Neural-network predictions for real and hypothetical materials:

ML-r²SCAN with HSE06 band edges run on GaMoSbO6 [P42nm], interstitial Ga (remark: further charges may be stable) finished: transition level ε(1+/0) measured from the VBM = 1.93 eV
ML-r²SCAN run on monoclinic SrPbO₂H₂Br₂ [Cm] finished: predicted E_gap = 3.92 eV
ML-r²SCAN run on hexagonal In₃Pd₂Gd₃(101̄0) [P6̄2m] finished: surface energy σ = 1.11 J/m²
ML-HSE run on triclinic Mo₂PdF₁₂ [P1̄] finished: predicted E_gap = 2.52 eV
ML-r²SCAN with HSE06 band edges run on orthorhombic HfMgO₃ [Pbca], V_Mg, growth conditions giving the lowest defect formation energy (remark: further charges may be stable) finished: formation energy with the Fermi level at midgap = 0.37 eV
ML-r²SCAN run on orthorhombic Mg₅TiO₁₀B₂ [Immm] finished: valence-band hole effective mass = 2.82 m_e
ML-GGA-PBEsol run on Cr3Te4 [C2/m] finished: electrical resistivity at 300 K = 69 μΩ-cm
ML-r²SCAN with HSE06 band edges run on Hf6Ti3TeO18 [P1], Ti on Te's site, in the growth that favours it most (remark: further charges may be stable) finished: formation energy with the Fermi level at midgap = 1.46 eV
ML-r²SCAN+U run on tetragonal V₁₃Ca₄Sr₁₆O₄₄ [I4/m] finished: formation enthalpy = -3.01 eV per atom
ML-r²SCAN run on Ca2Ag3Ga [P63/mmc] finished: plasma frequency ωp = 3.71 eV
ML-r²SCAN run on monoclinic Zn₆AuPt₂ [C2/m] finished: predicted E_gap = 0.00 eV
ML-HSE run on amorphous La51Si33Al16 oxide (remark: a learned potential made the glass) finished: predicted E_gap (incl. tail states) = 5.56 eV
ML-HSE06 + SOC run on ZnCdSe (Zn fraction 0.25)/AlGaSb (Al fraction 0.5625), pseudomorphic on CdS₀.₁₂₅Se₀.₈₇₅(001) (remark: this method failed a lab check) finished: conduction-band edge of Al₀.₅₆₂₅Ga₀.₄₃₇₅Sb above that of Zn₀.₂₅Cd₀.₇₅Se = 1.07 eV
ML-r²SCAN run on TiMo on a-ZrO₂ (remark: a learned potential made the glass) finished: rigid work of separation = 3.88 J/m²
ML-r²SCAN+rVV10 with HSE06 band edges run on Ga(010)/ML WSi₂N₄ junction (remark: this method failed a lab check) finished: ΦBn = 1.43 eV
ML-r²SCAN run on hexagonal Zr₂S [P6₃/mmc], (Zr_S + S_Zr) defect complex, charge: 0 finished: defect formation energy E_form of a closely spaced antisite pair = 6.94 eV
ML-r²SCAN+rVV10 run on C [P63/mmc], dilute Mo solute finished: heat of solution with respect to the pure elemental solute = 4.74 eV
ML-r²SCAN run on Ba4BiMnO8 [Cmmm], Bi and Mn on each other's sites, charge: 0 finished: defect formation energy E_form of a closely spaced antisite pair = 0.48 eV
ML-r²SCAN run on monoclinic RaGe₂Pd₂SeS₅ [C2/m] finished: static dielectric constant ε0 = 11.1
ML-r²SCAN run on BaBi2SnS6 [C2/c] finished: compression modulus = 38.3 GPa
ML-r²SCAN+rVV10 with HSE06 band edges run on cubic CdS(100) contacted by Fe₂B(001) (remark: this method failed a lab check) finished: ΦBn = 0.72 eV
ML-r²SCAN+rVV10 with HSE06 band edges run on cubic ZrO₂(111)/AgCu₂PS₄(110) heterojunction finished: valence-band edge of ZrO₂ above that of AgCu₂PS₄ = -2.35 eV
ML-r²SCAN run on amorphous silicon tantalum titanium oxynitride (Ta/(Si+Ta+Ti) = 0.14, Ti/(Si+Ta+Ti) = 0.09, N/(N+O) = 0.22) (remark: a learned potential made the glass) finished: formation energy E_f = -2.44 eV per atom
ML-r²SCAN run on NbMoCO [Pmm2] finished: electrical resistivity at 300 K = 20.7 μΩ-cm